Machine-learning estimates, not calculations

Fm-3m Co2MnSn(100) on Pbam PbZrO3(001); ML-predicted r²SCAN+rVV10 (remark: this method failed a lab check: work of separation); ideal work of separation: 2.35 J m-2
Pd$_2$B (010) on AlTi$_4$N$_3$ (0001); ML-predicted r²SCAN+rVV10; ideal work of separation: 4.23 J m-2
I4/mcm CoSn2(101) on P21/c As2Se3(010); ML-predicted r²SCAN+rVV10 (remark: this method failed a lab check: work of separation); ideal work of separation: 0.41 J m-2
Nb (110) on Ca$_3$AsN (100); ML-predicted r²SCAN+rVV10 (remark: this method failed a lab check: work of separation); ideal work of separation: 1.48 J m-2